Source of all values: a machine-learned model estimating the named method's output, not calculations or measurements. Some random noise has been added.

We report the ML-HSE06 neutral-pair binding energy (positive when the pair is more stable than its separate neutral parts) for a defect pair in Si3N4 (P63/m) with Sn substituting for Si next to a vacancy left by a missing Si atom as 1.9 eV.
We consider Y5Ge3 on Si(111) with substitutional Se on the Si site at the interface (remark: an idealized interface), for which the ML-r2SCAN segregation energy (dopant energy at the best interface site minus that inside the semiconductor) is -3.62 eV.
The entry for the NiAl(110)/TaN(110) (rock salt structure) interface with 6.1 Mg atoms per square nanometre (remark: not checked against measurements) records the ML-r2SCAN separation energy per unit area (after relaxation, impurity kept on the side that minimizes the energy) as about 1.9 J/m2.
With ML-r2SCAN, the minimum segregation energy (interface minus semiconductor interior, at the most favourable site) for the Cu3Se2 (relaxed from COD 9009856)/Si(110) heterointerface hosting Zr at an interstitial site (remark: an idealized interface) is about -3.7 eV.
With the ML-HSE06 functional, the binding energy for the first-neighbour pair formed by an interstitial Au atom and an interstitial Cr atom in SiGe (F-43m) (remark: all defects neutral) works out to 1.1 eV.
In the case of a vacancy whose nearest neighbours include two P and one Bi in Ge (Fd-3m), the cluster binding energy (isolated neutral vacancy and dopants minus the neutral cluster) from ML-HSE06 is about 4.6 eV.
The ML-r2SCAN+rVV10 prediction for the relaxed separation work of the W(110)/Hf-ended aluminium diboride-type HfB2(0001) interface with Cr at a coverage of 1/4 ML (remark: this method has passed no lab check, and failed one on pairs that react) is 4.0 J/m².
For an interface holding C at an areal density of 8.4 nm^-2 between Pb(111) and YF3(111) (β-YF3 structure) (remark: not checked against measurements), the relaxed separation energy per unit area at the ML-r2SCAN level of theory is 0.1 J/m2.
The ML-r2SCAN data give the relaxed interfacial work of separation for the Bi(0001)/Mo-ended SrMoO3(001) (cubic perovskite structure) stack with C at 1.33 monolayer coverage between the layers (remark: not checked against measurements) as 0.5 J/m2.
According to ML-r2SCAN, the segregation energy (final minus initial energy as the dopant leaves the semiconductor interior for the best interface site) for the O interstitial at the plane of contact between MoNi3 and Si(110) (remark: an idealized interface) equals -1.3 eV.
For the defect-pair binding energy (all species neutral, positive for attraction) for the nearest-neighbour pair of a single Ta interstitial and a single Sn atom replacing Si in zircon, ZrSiO4, the ML-HSE06 value is 1.37 eV.
ML-r2SCAN predicts the relaxed work of separation for Ga(010) on ζ-Fe2N-type W2C(111) with 6.8e14 S atoms per square centimetre between them (remark: not checked against measurements) to be 0.60 J/m2.
The entry for a single Au interstitial held at a single PV defect in Si (Fd-3m) (remark: all defects neutral) records the ML-HSE06 stepwise interstitial binding energy as 5.9 eV.
The predicted relaxed film-substrate work of separation for V(110) on LiTaO3(10-10) (lithium niobate structure) with a sheet density of 1.3e15 O atoms per cm² between them (remark: this method failed a lab check: a work of adhesion's change between two substrates), using ML-r2SCAN+rVV10, is about 0.7 J/m².
The ML-HSE06 number for the pairwise binding energy of a single Zn atom replacing Ge next to the Nb_i defect in germanium (remark: all defects neutral) is about 1.7 eV.
The predicted interfacial dopant segregation energy for substitutional B at the boundary between Si(001) and a film of amorphous TaYO4 (remark: an idealized interface; a learned potential made the glass), using ML-r2SCAN, is -0.23 eV.
